Crystal  Space group  Method  Remark  top zone-centre optical mode [cm^-1]
monoclinic Ba2Fe2Hf4O13  No. 12  ML-r2SCAN+U  without LO-TO splitting  780